Formula & Symmetry & Theory & Result \\
\hline
BaSr7Ag2Al6O24 & Amm2 & ML-HSE06 & predicted bandgap 2.15 eV \\
CuTiF6·4H2O & P2_1/c & ML-r2SCAN+rVV10 and HSE06 & static dielectric constant ε0 6.15 \\